Machine-learning estimates, not calculations

fluorite-type CaF2, In interstitial migration, q = +3; ML-r²SCAN; migration barrier: 2.26 eV
monoclinic ZrO2, Zr-vacancy-assisted migration of Zr-site Re, q = -1; ML-predicted r²SCAN; migration barrier: 3.23 eV